Estimates, from a fitted model

# ML-estimated microhardness [GPa]
B0.35P0.75Rh, 10
Ir0.93Pt0.006Mn0.024Cu0.01Te1.98S0.04Bi0.01, 2.5
SCl6 (Im-3m), 0.59
GdRh3C0.4B0.6, 6.6
NbB4Er, 19
CuFe2O0.5S2.5, 2.4
NdFeSi, 7.9
NiMn2Ge2, 5.0
TiN2, 23
NaIn3Ag4S7, 1.3
Al2Se, 3.0
VPd2.2Pt0.8, 3.6
monoclinic CaAl4S7 (C2/c, No. 15), 3.1
Gd2Au4Pt2B, 3.9
Ce0.85Sc0.15C0.99, 8.0
PtSnKC2, 3.5
CuNd2KSe4, 2.2
Pb2P2Se2S3, 0.9
SnMgP2, 4.8
Cd21P25, 3.1
Co10FeAl9, 6.3
cubic TcLa (Pm-3m, No. 221), 1.9
Pd19Ge12, 4.6
La0.31Y0.69Cu2, 3.5